Machine-learning estimates for real and hypothetical materials (not first-principles results).

HFeSiO4 in Imma; ML-r2SCAN+U; mean atomic volume: 9.19 Å³ per atom
CaAgCuCl4 in Cm; ML-HSE06; mean atomic volume: 25.2 Å³ per atom